# Surrogate-model predictions for materials that may not exist (not first-principles results)

Si0.375Ge0.625/Si0.34375Ge0.625Sn0.03125 on Ge(110) / ML-HSE06 with spin–orbit coupling (remark: this method failed a lab check) / VBO (Si$_{0.375}$Ge$_{0.625}$ − Si$_{0.34375}$Ge$_{0.625}$Sn$_{0.03125}$) -0.04 eV
amorphous W60Fe30P10 oxide / ML-r2SCAN+rVV10 (remark: a learned potential made the glass) / formation energy E$_f$ -2.24 eV per atom
Cu(CO$_3$)(OH) in P6$_3$/m / ML-r2SCAN+rVV10 / m$_e$* 10.3 m0
ZrMn$_2$Se$_4$ in I4/m, T = 300 K / ML-r²SCAN / isotopically pure κ$_{ph}$ 1.75 W m-1 K-1
GaNi$_2$NaF$_8$ in Cmmm / ML-r2SCAN+U / effective hole mass 15.2 m0
V$_3$Ga$_2$Hf$_8$N$_3$ in P$\bar{3}$m1 / ML-r²SCAN / plasma energy ħω_p 1.92 eV
BeMgTe$_2$ in P2$_1$ / ML-r2SCAN+rVV10 / formation energy -0.64 eV per atom
Ti$_3$Al(0001) (P6$_3$/mmc) on top of InSe(0001) (P$\bar{6}$m2) / ML-r2SCAN+rVV10 (remark: this method failed a lab check) / work of separation per unit area 1.83 J/m2
SBT (SrBi$_2$Ta$_2$O$_9$) in Cmc2$_1$, Zn$_\text{Ta}$ / ML-HSE06 (remark: further charges may be stable) / acceptor ionization energy (0/-) 0.63 eV
CoSi on a CdS(0001) substrate / ML-r²SCAN / specific interfacial energy 1.78 J/m2
amorphous S64Si36 oxide / ML-r2SCAN+rVV10 (remark: a learned potential made the glass) / Young's modulus (Y) 46.8 GPa
copper(II) molybdate (CuMoO$_4$) in P$\bar{1}$, (010) surface, from the bulk band edges / ML-r²SCAN / ionization potential (IP) 7.25 eV
Hf$_3$Ta deposited on HfO$_2$, interfacial oxygen 4.5 nm⁻² / ML-r²SCAN (remark: a learned potential made the glass) / unrelaxed work of separation 3.52 J/m2
In0.4375Al0.1875Ga0.375P/In0.5Al0.5P on GaAs(001) / ML-HSE06 with spin–orbit coupling (remark: this method failed a lab check) / VBO (In$_{0.4375}$Al$_{0.1875}$Ga$_{0.375}$P − In$_{0.5}$Al$_{0.5}$P) 0.18 eV
BaGeF$_6$(10$\bar{1}$0) (R$\bar{3}$m)/Bi$_2$MoO$_6$(100) (Pca2$_1$) heterointerface / ML-r2SCAN+rVV10 with HSE06 band edges / VBO (BaGeF$_6$ − Bi$_2$MoO$_6$) -3.13 eV
CaSc$_3$Ga$_4$Ge$_4$Pt in Immm, (114) surface / ML-r2SCAN+rVV10 / work function Φ 4.14 eV